Machine-learning estimates, not calculations

[ML-estimated r2SCAN+rVV10] Fd-3m HfW2(100) on P-43m Cu3VSe4(100) (remark: this method failed a lab check: work of separation): interface separation energy = 2.4 J/m2
[ML-estimated r2SCAN+rVV10] Ni₃Si(110)/Sn₂S₃(001) interface (remark: this method failed a lab check: work of separation): interface separation energy = 2.2 J/m2
[ML-estimated r2SCAN+rVV10] FeNi₃(100)/YSb(100) interface: interface separation energy = 2.43 J/m2
[ML-estimated r2SCAN+rVV10] YPt₂(111)/LaPt₂(111) interface: interface separation energy = 3.76 J/m2